Predictions of a model fitted to DFT for real and hypothetical materials (not first-principles results):

## CsLaMo2O8 (space group P-3m1), neutral O vacancy, O-rich
ML-r²SCAN results
formation enthalpy: 5.20 eV

## B$_2$O$_{11}$P$_2$Zn$_3$ (space group P2$_1$/c), neutral oxygen vacancy ($\mathrm{V_{O}}$), O-rich chemical potentials
ML-r²SCAN results
formation enthalpy: 4.58 eV

## Ba$_4$O$_{15}$Sn$_5$Sr (space group P4/mmm), neutral oxygen vacancy ($\mathrm{V_{O}}$), O-rich chemical potentials
ML-r²SCAN results
formation enthalpy: 4.13 eV

## KAuSn (space group Imm2), neutral K vacancy, K-rich
ML-r²SCAN results
formation enthalpy: 1.58 eV

## AgBe₄Cu (space group Cmcm, No. 63), point defect Vac_{Cu}×, under copper-rich conditions
ML-r²SCAN results
formation enthalpy: 1.63 eV

## Mg$_3$Ni$_2$Ru$_4$Si$_6$ (space group I4/mmm), neutral magnesium vacancy ($\mathrm{V_{Mg}}$), Mg-rich chemical potentials
ML-r²SCAN results
formation enthalpy: 1.93 eV

## ZnSb2GeO6 (space group P-1), neutral O vacancy, O-rich
ML-r2SCAN+U results
formation enthalpy: 3.51 eV

## Ni17Ru31Ge16 (space group I-43m), neutral Ni vacancy, Ni-rich
ML-r²SCAN results
formation enthalpy: 0.13 eV

## Cu$_2$InSc$_2$ (space group P4/mbm), neutral copper vacancy ($\mathrm{V_{Cu}}$), Cu-rich chemical potentials
ML-r²SCAN results
formation enthalpy: 0.86 eV

## CaCdO$_2$ (space group Pnma), neutral oxygen vacancy ($\mathrm{V_{O}}$), O-rich chemical potentials
ML-r²SCAN results
formation enthalpy: 3.89 eV

## HgRbS$_3$Sb (space group P2$_1$/c), neutral sulfur vacancy ($\mathrm{V_{S}}$), S-rich chemical potentials
ML-r2SCAN+rVV10 results
formation enthalpy: 1.34 eV

## Al$_4$AsSb$_3$ (space group P$\bar{4}$3m), neutral antimony vacancy ($\mathrm{V_{Sb}}$), Sb-rich chemical potentials
ML-r2SCAN+rVV10 results
formation enthalpy: 3.98 eV

## La3Cu2 (space group P4/mbm), neutral Cu vacancy, Cu-rich
ML-r²SCAN results
formation enthalpy: 0.50 eV

## Bi$_2$Co$_2$OSr$_2$ (space group P6$_3$/mmc), neutral cobalt vacancy ($\mathrm{V_{Co}}$), Co-rich chemical potentials
ML-r2SCAN+rVV10 results
formation enthalpy: 0.27 eV

## Ba$_4$NbPt$_3$ (space group Pmm2), neutral niobium vacancy ($\mathrm{V_{Nb}}$), Nb-rich chemical potentials
ML-r²SCAN results
formation enthalpy: 0.31 eV

## Gd$_3$N$_{11}$Si$_6$ (space group P4bm), neutral nitrogen vacancy ($\mathrm{V_{N}}$), N-rich chemical potentials
ML-r²SCAN results
formation enthalpy: 4.43 eV